CoPd9Zn2 (P4/mmm) / ML-r²SCAN / bulk elastic modulus 177 GPa
monoclinic Sc$_2$AlCrN$_4$ (Cm, #8) / ML-r2SCAN+rVV10 / bulk elastic modulus 210 GPa
Pt5Zn2Al (P2/m) / ML-r²SCAN / bulk elastic modulus 214 GPa
NiV3O6 (R-3) / ML-r²SCAN / bulk elastic modulus 202 GPa